Estimates for ideal, clean interfaces

formula, theory, remark, work of separation [J/m²]
Td-WTe2(001)/cubic germanium(111) interface, estimated r²SCAN+rVV10, this method failed a lab check: work of separation, 0.54
CsCl-type SmRh(110)/cubic strontium titanate (110) interface, estimated r²SCAN+rVV10, this method failed a lab check: work of separation, 1.78
rhombohedral indium fluoride (0001)/trigonal magnesium bromide (0001) interface, estimated r²SCAN+rVV10, -, 0.22
tetragonal niobium phosphide (101)/trigonal tantalum hemicarbide (10-10) interface, estimated r²SCAN+rVV10, -, 4.97
I4/m Ta4N5(001) on I-4 BAsO4(100), estimated r²SCAN+rVV10, this method failed a lab check: work of separation, 1.13
α-MoB(001)/tetragonal Ta2Ni(211) interface, estimated r²SCAN+rVV10, -, 5.44
α2-Ti3Al(10-10)/tetragonal iron platinum (001) interface, estimated r²SCAN+rVV10, -, 5.24
cubic SrTl(110)/monoclinic zinc tungstate (110) interface, estimated r²SCAN+rVV10, this method failed a lab check: work of separation, 1.79
I41/amd Sn(101) on R-3m NiBr2(0001), estimated r²SCAN+rVV10, this method failed a lab check: work of separation, 0.33
cubic ytterbium(100)/tetragonal rubidium tetrafluoroaluminate (001) interface, estimated r²SCAN+rVV10, this method failed a lab check: work of separation, 0.16
hexagonal palladium monotelluride (10-10)/2H-AgAlO2(10-10) interface, estimated r²SCAN+rVV10, this method failed a lab check: work of separation, 0.45
orthorhombic titanium digermanide (111)/NaCl-type holmium monosulfide (100) interface, estimated r²SCAN+rVV10, -, 1.22
β-Mo2N(101)/δ-Ni2Si(001) interface, estimated r²SCAN+rVV10, -, 5.23
interface between calcium(111) and ditantalum silicide (101) (CuAl2 type), estimated r²SCAN+rVV10, "this method has passed no lab check, and failed one on pairs that react", 2.02
Fm-3m MgO(100) on Cmcm CsCuO(110), estimated r²SCAN+rVV10, -, 0.21
fcc gold(110)/cubic chromium nitride (100) interface, estimated r²SCAN+rVV10, this method failed a lab check: work of separation, 1.59